Formula; Space group; Method; Hole density-of-states effective mass [m₀]
triclinic NaFeCr2F8; P-1; ML-r²SCAN+U; 19.1
triclinic Ba2SrNb4V2O18; P-1; ML-r²SCAN; 8.5